Surrogate-model predictions

According to surrogate r2SCAN+rVV10, orthorhombic NiGe (001)/monoclinic BaO<sub>2</sub>H<sub>2</sub> (001) (remark: this method failed a lab check: work of separation) has a W<sub>sep</sub> of 0.54 J m-2. At the surrogate r2SCAN+rVV10 level, cubic Ir (110)/orthorhombic CrB<sub>4</sub> (100) shows a W<sub>sep</sub> of 5.23 J m-2. According to surrogate r2SCAN+rVV10, cubic LaAlO<sub>3</sub> (110)/tetragonal HgCdTe<sub>2</sub> (100) [zincblende (110)] has a W<sub>sep</sub> of 0.46 J m-2. According to surrogate r2SCAN+rVV10, orthorhombic Ba<sub>5</sub>Sb<sub>4</sub> (100)/cubic PbTiO<sub>3</sub> (100) has a W<sub>sep</sub> of 1.22 J m-2. According to surrogate r2SCAN+rVV10, trigonal SiO<sub>2</sub> (10-10)/rhombohedral GaGeTe (0001) has a W<sub>sep</sub> of 0.38 J m-2. At the surrogate r2SCAN+rVV10 level, monoclinic BaBiO<sub>3</sub> (10-1)/cubic ZnTe (110) shows a W<sub>sep</sub> of 1 J m-2. At the surrogate r2SCAN+rVV10 level, orthorhombic FeAl<sub>6</sub> (001)/hexagonal Re (0001) shows a W<sub>sep</sub> of 4.36 J m-2. According to surrogate r2SCAN+rVV10, I4/mmm HfH2(112) on I4/mcm W5Si3(110) has a W<sub>sep</sub> of 3.12 J m-2. According to surrogate r2SCAN+rVV10, cubic TbMg (100)/hexagonal NbAu<sub>2</sub> (11-20) has a W<sub>sep</sub> of 3.43 J m-2. According to surrogate r2SCAN+rVV10, P6/mmm SrPd5(10-10) on P63/mmc Sr(0001) has a W<sub>sep</sub> of 3.09 J m-2. According to surrogate r2SCAN+rVV10, cubic NdHg (111)/cubic HoTl (110) has a W<sub>sep</sub> of 1.9 J m-2. At the surrogate r2SCAN+rVV10 level, cubic LiCl (100)/orthorhombic CdUO<sub>4</sub> (010) shows a W<sub>sep</sub> of 0.45 J m-2. At the surrogate r2SCAN+rVV10 level, Ba (110) deposited on rock salt-structured HfC (001) (remark: this method has passed no lab check, and failed one on pairs that react) shows a W<sub>sep</sub> of 1.26 J m-2. At the surrogate r2SCAN+rVV10 level, Co (0001) deposited on rutile-structured IrO<sub>2</sub> (100) (remark: this method has passed no lab check, and failed one on pairs that react) shows a W<sub>sep</sub> of 3.2 J m-2. According to surrogate r2SCAN+rVV10, I4/m Ti5Te4(110) on Ibam V6Si5(010) has a W<sub>sep</sub> of 1.58 J m-2. According to surrogate r2SCAN+rVV10, tetragonal RuO<sub>2</sub> (100)/cubic SnF<sub>3</sub> (110) (remark: this method failed a lab check: work of separation) has a W<sub>sep</sub> of 1.22 J m-2. At the surrogate r2SCAN+rVV10 level, cubic TiIr<sub>3</sub> (110)/hexagonal Ti<sub>2</sub>InN (0001) shows a W<sub>sep</sub> of 6.18 J m-2. According to surrogate r2SCAN+rVV10, cubic Co<sub>2</sub>MnAl (110)/orthorhombic MoO<sub>3</sub> (100) (remark: this method failed a lab check: work of separation) has a W<sub>sep</sub> of 1.85 J m-2. According to surrogate r2SCAN+rVV10, Pm-3m ThRh3(111) on P63/mmc ZrNi3(10-10) has a W<sub>sep</sub> of 4.1 J m-2. At the surrogate r2SCAN+rVV10 level, tetragonal BaO<sub>2</sub> (001)/GaSe (0001) [P-6m2] shows a W<sub>sep</sub> of 0.31 J m-2. At the surrogate r2SCAN+rVV10 level, trigonal TiSe<sub>2</sub> (0001)/cubic Au (111) shows a W<sub>sep</sub> of 0.84 J m-2. According to surrogate r2SCAN+rVV10, tetragonal RbN<sub>3</sub> (100)/rhombohedral LaCuO<sub>2</sub> (01-12) has a W<sub>sep</sub> of 0.74 J m-2. According to surrogate r2SCAN+rVV10, Pnma PtSi(100) on P4/nmm ZrSiS(001) has a W<sub>sep</sub> of 0.84 J m-2. At the surrogate r2SCAN+rVV10 level, Sc (0001) deposited on molybdenum disilicide-structured MoSi<sub>2</sub> (101) (remark: this method has passed no lab check, and failed one on pairs that react) shows a W<sub>sep</sub> of 3.99 J m-2.